Estimated by a model fitted to DFT

{"compound": "Ni(111)/β-NaFeO2-type MgSiN2(100)", "method": "estimated r2SCAN+rVV10", "remark": "this method failed its lab check", "work of separation [J/m2]": 2.39}
{"compound": "cubic Si(111) with a cubic Ca(100) overlayer", "method": "estimated r2SCAN+rVV10", "remark": "this method failed a lab check: work of separation", "work of separation [J/m2]": 2.65}
{"compound": "orthorhombic Ag2SeO4(001) with a trigonal Ti6O(0001) overlayer", "method": "estimated r2SCAN+rVV10", "remark": "this method failed a lab check: work of separation", "work of separation [J/m2]": 6.6}
{"compound": "P6/mmm VB2(10-12) on Cmcm HfSi2(010)", "method": "estimated r2SCAN+rVV10", "work of separation [J/m2]": 3.83}
{"compound": "monoclinic HgCdO2(100) with a cubic Nb(110) overlayer", "method": "estimated r2SCAN+rVV10", "remark": "this method failed a lab check: work of separation", "work of separation [J/m2]": 3.66}
{"compound": "Pm-3m ScAl3(111) on I41md NbP(101)", "method": "estimated r2SCAN+rVV10", "work of separation [J/m2]": 2.67}
{"compound": "tetragonal TiGa3(112) with a hexagonal Tm(0001) overlayer", "method": "estimated r2SCAN+rVV10", "work of separation [J/m2]": 2.92}
{"compound": "hexagonal Ru2B3(10-10) with a hexagonal ScB2(10-11) overlayer", "method": "estimated r2SCAN+rVV10", "work of separation [J/m2]": 3.8}